Machine-learning estimates, not calculations

ML-predicted r2SCAN+rVV10 predicts that a film of I4/mmm Pt₂Si (112) on R3̄m NaYS₂ (0001) (remark: this method failed a lab check: work of separation) has a work of separation W_sep of 0.5 J/m2.
ML-predicted r2SCAN+rVV10 predicts that a film of P6₃/mmc SrIn₂P₂ (101̄0) on Pm3̄m BaZrO₃ (110) has a work of separation W_sep of 0.6 J/m2.
ML-predicted r2SCAN+rVV10 predicts that a film of P2₁3 CoSi (111) on Pm3̄m TmTl (111) has a work of separation W_sep of 3.14 J/m2.
ML-predicted r2SCAN+rVV10 predicts that a film of Cmcm YGe (001) on P4̄2₁c Pd₄Se (100) has a work of separation W_sep of 3.6 J/m2.
ML-predicted r2SCAN+rVV10 gives a film of K (110) on ilmenite-structured ZnTiO₃ (101̄4) (remark: this method failed a lab check: a work of adhesion's change between two substrates) a work of separation W_sep of 0.93 J/m2.
ML-predicted r2SCAN+rVV10 predicts that a film of Fd3̄m NdPt₂ (110) on R3̄m RbNdO₂ (101̄4) (remark: this method failed a lab check: work of separation) has a work of separation W_sep of 1.22 J/m2.
ML-predicted r2SCAN+rVV10 predicts that a film of P4/mmm FePt (001) on Pm3̄n W (100) has a work of separation W_sep of 5.36 J/m2.
ML-predicted r2SCAN+rVV10 gives a film of P4̄2₁c Pd₄S (100) on P4₂/mnm MoO₂ (101) a work of separation W_sep of 2.36 J/m2.
ML-predicted r2SCAN+rVV10 gives a film of Fd3̄m YIr₂ (110) on Fd3̄m Si (110) (remark: this method failed a lab check: work of separation) a work of separation W_sep of 4.33 J/m2.
ML-predicted r2SCAN+rVV10 gives Fm-3m Co2FeAl(100) on I-4 Ni3P(100) a work of separation W_sep of 3.94 J/m2.
ML-predicted r2SCAN+rVV10 gives P63/mmc Ho(10-11) on I4/mmm MoSi2(101) a work of separation W_sep of 3.56 J/m2.
ML-predicted r2SCAN+rVV10 predicts that a film of P4/mmm TaRu (110) on P6₃mc GaN (101̄0) (remark: this method failed a lab check: work of separation) has a work of separation W_sep of 3.25 J/m2.
ML-predicted r2SCAN+rVV10 gives a film of Im3̄m Na (110) on P4₂/mnm GeO₂ (100) (remark: this method failed a lab check: work of separation) a work of separation W_sep of 1.07 J/m2.
ML-predicted r2SCAN+rVV10 gives P63/mmc Mg(0001) on Fd-3m ZrMo2(110) a work of separation W_sep of 2.47 J/m2.
ML-predicted r2SCAN+rVV10 gives a film of P6̄m2 NbN (101̄0) on Cmcm HfSi₂ (010) a work of separation W_sep of 3.08 J/m2.
ML-predicted r2SCAN+rVV10 predicts that R-3m PdCoO2(0001) on Imm2 Cu2GeTe3(101) has a work of separation W_sep of 2.8 J/m2.